Pt5In4Hf (Amm2); ML-r2SCAN meta-GGA; reflectivity at 550 nm: 55.1 %